Machine-learning estimates, not calculations

| formula | method | remark | work of separation (WoS) [J/m^2] |
|---|---|---|---|
| R-3c Zr<sub>3</sub>O(0001) on top of Fd-3m YPt<sub>2</sub>(111) | ML-r2SCAN+rVV10 | - | 4.7 |
| Pnma YCuS<sub>2</sub>(100) on top of Pmn2<sub>1</sub> Cu<sub>2</sub>HgSiS<sub>4</sub>(010) | ML-r2SCAN+rVV10 | - | 0.7 |
| Fm-3m TiN(100) on Pna21 ZnCl2(100) | ML-r2SCAN+rVV10 | this method failed a lab check: work of separation | 0.8 |
| Fm-3m LaP(100) on top of I4/mcm RbN<sub>3</sub>(001) | ML-r2SCAN+rVV10 | - | 0.6 |
| Fd-3m LuRh<sub>2</sub>(110) on top of Pm-3n Nb<sub>3</sub>Ge(110) | ML-r2SCAN+rVV10 | - | 5.9 |
| P6<sub>3</sub>/mmc Os(10-10) on top of F-43m ZrCoBi(110) | ML-r2SCAN+rVV10 | this method failed a lab check: work of separation | 3.9 |
| I4<sub>1</sub>md NbP(001) on top of I4<sub>1</sub>/amd TiO<sub>2</sub>(112) | ML-r2SCAN+rVV10 | this method failed a lab check: work of separation | 2.1 |
| Immm Ti3B4(001) on Pm-3m VIr3(110) | ML-r2SCAN+rVV10 | - | 5 |